{"formula": "(101)-oriented MoSc2N surface", "sg": "No. 129", "xc": "ML-r2SCAN", "work function [eV]": 3.2}
{"formula": "(0001)-oriented Cu2GaHfCa2 surface", "sg": "No. 166", "xc": "ML-r2SCAN", "work function [eV]": 2.6}
{"formula": "(100)-oriented Pt2La5 surface", "sg": "No. 15", "xc": "ML-r2SCAN", "work function [eV]": 2.6}
{"formula": "(10-14)-oriented Mg2PAs surface", "sg": "No. 166", "xc": "ML-r2SCAN+rVV10", "work function [eV]": 4.1}
{"formula": "(130)-oriented Cr3AsN surface", "sg": "No. 63", "xc": "ML-r2SCAN", "work function [eV]": 4.3}
{"formula": "(100)-oriented PdV7 surface", "sg": "No. 139", "xc": "ML-r2SCAN", "work function [eV]": 4.7}
{"formula": "(11-1)-oriented Fe3Cr5RbO14 surface", "sg": "No. 15", "xc": "ML-r2SCAN", "work function [eV]": 4.6}
{"formula": "(011)-oriented Cu2Sr3AsO7 surface", "sg": "No. 58", "xc": "ML-r2SCAN", "work function [eV]": 3.8}